Neural-network predictions for possibly hypothetical materials.

| crystal | symmetry | functional | predicted least direct gap slope with log volume [eV] |
|---|---|---|---|
| NaSc2O3 | P2_1/m | ML-r2SCAN+U | 0.10 |